Estimated by a model fitted to DFT

[ML-r2SCAN+rVV10] Pnma PdGe(011) on Fdd2 Sr3As4(010) (remark: this method failed a lab check: work of separation): work per unit area to separate the interface into two free surfaces = 1.1 J m⁻²
[ML-r2SCAN+rVV10] tantalum monoboride (111) (Cmcm) on a scandium vanadate (101) (I41/amd) substrate (remark: this method failed a lab check: work of separation): work per unit area to separate the interface into two free surfaces = 1.9 J m⁻²
[ML-r2SCAN+rVV10] titanium(10-11) (P63/mmc) on a HoMg(110) (Pm-3m) substrate: work per unit area to separate the interface into two free surfaces = 2.8 J m⁻²
[ML-r2SCAN+rVV10] ErAuSn(110) (F-43m) on a copper indium diselenide (110) (I-42d) substrate: work per unit area to separate the interface into two free surfaces = 1.5 J m⁻²
[ML-r2SCAN+rVV10] niobium phosphide (103) (I41md) on a titanium monoxide (001) (C2/m) substrate: work per unit area to separate the interface into two free surfaces = 2.5 J m⁻²
[ML-r2SCAN+rVV10] Im-3m Li(100) on Fm-3m Ag(111): work per unit area to separate the interface into two free surfaces = 1.6 J m⁻²
[ML-r2SCAN+rVV10] Pd5B2(100) (C2/c) on a molybdenum monocarbide (10-10) (P-6m2) substrate: work per unit area to separate the interface into two free surfaces = 3.6 J m⁻²
[ML-r2SCAN+rVV10] Mo3B2(110) (P4/mbm) on a strontium sulfide (100) (Fm-3m) substrate (remark: this method failed a lab check: work of separation): work per unit area to separate the interface into two free surfaces = 1.2 J m⁻²
[ML-r2SCAN+rVV10] aluminum(111)/rock salt-type strontium oxide (110) interface (remark: this method failed a lab check: a work of adhesion's change between two substrates): reversible work per unit area to separate the interface into two free surfaces = 1.6 J m⁻²
[ML-r2SCAN+rVV10] hafnium monosilicide (210) (Pnma) on a copper(110) (Fm-3m) substrate: work per unit area to separate the interface into two free surfaces = 2.9 J m⁻²
[ML-r2SCAN+rVV10] nickel monosilicide (001) (Pnma) on a niobium carbide (100) (Fm-3m) substrate: work per unit area to separate the interface into two free surfaces = 2.3 J m⁻²
[ML-r2SCAN+rVV10] LuIr2(100) (Fd-3m) on an yttrium disilicide (001) (I41/amd) substrate: work per unit area to separate the interface into two free surfaces = 4 J m⁻²
[ML-r2SCAN+rVV10] tungsten(110) (Im-3m) on a ruthenium diarsenide (010) (Pnnm) substrate (remark: this method failed a lab check: work of separation): work per unit area to separate the interface into two free surfaces = 3.8 J m⁻²
[ML-r2SCAN+rVV10] ErMg(110) (Pm-3m) on a lutetium pyrosilicate (110) (C2/m) substrate (remark: this method failed a lab check: work of separation): work per unit area to separate the interface into two free surfaces = 1.3 J m⁻²
[ML-r2SCAN+rVV10] tin disulfide (0001) (P-3m1) on a barium orthoplumbate (001) (I4/mmm) substrate: work per unit area to separate the interface into two free surfaces = 0.4 J m⁻²
[ML-r2SCAN+rVV10] silver aluminum selenide (101) (I-42d) on a magnesium oxide (100) (Fm-3m) substrate: work per unit area to separate the interface into two free surfaces = 0.7 J m⁻²
[ML-r2SCAN+rVV10] AlInAs2(100) (P-4m2) [zincblende (110)] on a silver sulfate (011) (Fddd) substrate: work per unit area to separate the interface into two free surfaces = 1.6 J m⁻²
[ML-r2SCAN+rVV10] titanium hydride (101) (I4/mmm) on a hafnium silicate (110) (I41/amd) substrate (remark: this method failed a lab check: work of separation): work per unit area to separate the interface into two free surfaces = 0.9 J m⁻²
[ML-r2SCAN+rVV10] Ta3Al2C(110) (P4132) on a TmAu(110) (Pm-3m) substrate: work per unit area to separate the interface into two free surfaces = 3.1 J m⁻²
[ML-r2SCAN+rVV10] zinc sulfide (111)A (F-43m) on a carbon(111) (Fd-3m) substrate: work per unit area to separate the interface into two free surfaces = 2 J m⁻²
[ML-r2SCAN+rVV10] I4/mmm In(110) on Im-3m Mo(110): work per unit area to separate the interface into two free surfaces = 2.8 J m⁻²
[ML-r2SCAN+rVV10] Tl(0001) on Bi2O3(−101) (bismite structure) (remark: this method failed a lab check: a work of adhesion's change between two substrates): reversible work per unit area to separate the interface into two free surfaces = 0.6 J m⁻²
[ML-r2SCAN+rVV10] CuAu3(110) (Pm-3m) on an aluminum(100) (Fm-3m) substrate: work per unit area to separate the interface into two free surfaces = 2.9 J m⁻²
[ML-r2SCAN+rVV10] ErMg(110) (Pm-3m) on a vanadium dihydride (110) (Fm-3m) substrate: work per unit area to separate the interface into two free surfaces = 2.6 J m⁻²